Estimates for ideal, clean interfaces

{"formula": "P21/c Ca3WO6(010) on F-43m AlAs(110)", "xc": "ML-estimated r2SCAN+rVV10", "work of separation [J/m²]": 1.9}
{"formula": "Hf5Ge3(10-10)/BaO(100) junction", "xc": "ML-estimated r2SCAN+rVV10", "remark": "this method failed a lab check: work of separation", "work of separation [J/m²]": 1.8}
{"formula": "Al3Sc(111) on top of TiO2(110) (brookite structure)", "xc": "ML-estimated r2SCAN+rVV10", "remark": "this method failed a lab check: a work of adhesion's change between two substrates", "work of separation [J/m²]": 1.6}
{"formula": "V3B2(110)/BaZnOS(010) junction", "xc": "ML-estimated r2SCAN+rVV10", "remark": "this method failed a lab check: work of separation", "work of separation [J/m²]": 1.8}
{"formula": "P4/mmm TaRu(101) on Pbam Ru5Si3(010)", "xc": "ML-estimated r2SCAN+rVV10", "work of separation [J/m²]": 4.7}
{"formula": "I-42d AgGaS2(101) on Pm-3m BaSnO3(100)", "xc": "ML-estimated r2SCAN+rVV10", "work of separation [J/m²]": 1.1}
{"formula": "ZnPdF6(01-12)/K2SiF6(111) junction", "xc": "ML-estimated r2SCAN+rVV10", "work of separation [J/m²]": 0.2}
{"formula": "Ce(001) on top of Ta-terminated Ta2AlC(0001) (211 MAX structure)", "xc": "ML-estimated r2SCAN+rVV10", "remark": "this method has passed no lab check, and failed one on pairs that react", "work of separation [J/m²]": 3.5}
{"formula": "La2O2S(0001)/CsO(011) junction", "xc": "ML-estimated r2SCAN+rVV10", "work of separation [J/m²]": 0.2}
{"formula": "Cu(110)/Ge(110) junction", "xc": "ML-estimated r2SCAN+rVV10", "remark": "this method failed a lab check: work of separation", "work of separation [J/m²]": 2.4}
{"formula": "Cd(10-11)/InAs(100) junction", "xc": "ML-estimated r2SCAN+rVV10", "remark": "this method failed a lab check: work of separation", "work of separation [J/m²]": 1.1}
{"formula": "Pnma Sr3SiO(100) on P21/m TiS3(001)", "xc": "ML-estimated r2SCAN+rVV10", "work of separation [J/m²]": 1.4}
{"formula": "HfRu(110)/Co2MnGa(110) junction", "xc": "ML-estimated r2SCAN+rVV10", "work of separation [J/m²]": 4.4}
{"formula": "Pm-3m VTc(110) on P-6m2 WC(10-10)", "xc": "ML-estimated r2SCAN+rVV10", "work of separation [J/m²]": 5.9}
{"formula": "P63/mmc Ti2GaC(0001) on Pa-3 PdSb2(111)", "xc": "ML-estimated r2SCAN+rVV10", "work of separation [J/m²]": 3.4}
{"formula": "cubic ZrO2(110)/SrIn2P2(0001) junction", "xc": "ML-estimated r2SCAN+rVV10", "work of separation [J/m²]": 0.9}
{"formula": "GaAs(110)/ZnSnAs2(110) junction", "xc": "ML-estimated r2SCAN+rVV10", "work of separation [J/m²]": 1.6}
{"formula": "hexagonal YSi2(10-11)/WTe2(001) junction", "xc": "ML-estimated r2SCAN+rVV10", "work of separation [J/m²]": 0.4}
{"formula": "ZrPtGe(001)/MgF2(110) junction", "xc": "ML-estimated r2SCAN+rVV10", "remark": "this method failed a lab check: work of separation", "work of separation [J/m²]": 1}
{"formula": "Rh(111) on top of ZrSi(210) (FeB structure)", "xc": "ML-estimated r2SCAN+rVV10", "remark": "this method has passed no lab check, and failed one on pairs that react", "work of separation [J/m²]": 4.4}
{"formula": "Ba2PdF6(100)/LaCuOSe(102) junction", "xc": "ML-estimated r2SCAN+rVV10", "work of separation [J/m²]": 0.9}
{"formula": "Fm-3m NbC(100) on R-3m LaCuO2(01-12)", "xc": "ML-estimated r2SCAN+rVV10", "remark": "this method failed a lab check: work of separation", "work of separation [J/m²]": 1.2}
{"formula": "SmRh(110)/rhombohedral Al2O3(01-12) junction", "xc": "ML-estimated r2SCAN+rVV10", "remark": "this method failed a lab check: work of separation", "work of separation [J/m²]": 1.9}
{"formula": "Fm-3m TaN(100) on Ibam SiS2(010)", "xc": "ML-estimated r2SCAN+rVV10", "remark": "this method failed a lab check: work of separation", "work of separation [J/m²]": 0.5}
{"formula": "ZrB2(10-11)/Ni5Ge3(100) junction", "xc": "ML-estimated r2SCAN+rVV10", "work of separation [J/m²]": 4.2}
{"formula": "F-43m CdS(111)A on R-3m LiRhO2(0001)", "xc": "ML-estimated r2SCAN+rVV10", "work of separation [J/m²]": 0.7}
{"formula": "Al(111)/AlP(111)B junction", "xc": "ML-estimated r2SCAN+rVV10", "remark": "this method failed a lab check: work of separation", "work of separation [J/m²]": 1}
{"formula": "Im-3m Mo(100) on P63/mmc AuSn(0001)", "xc": "ML-estimated r2SCAN+rVV10", "work of separation [J/m²]": 3.4}
{"formula": "YZn(110)/TlBr(110) junction", "xc": "ML-estimated r2SCAN+rVV10", "remark": "this method failed a lab check: work of separation", "work of separation [J/m²]": 1.2}
{"formula": "AuSn(0001)/LiGa(110) junction", "xc": "ML-estimated r2SCAN+rVV10", "work of separation [J/m²]": 2}
{"formula": "Pt3Te4(0001)/Dy(10-10) junction", "xc": "ML-estimated r2SCAN+rVV10", "work of separation [J/m²]": 2.2}
{"formula": "P63/mcm Hf5Si3(0001) on P63/m Si3N4(0001)", "xc": "ML-estimated r2SCAN+rVV10", "remark": "this method failed a lab check: work of separation", "work of separation [J/m²]": 4.2}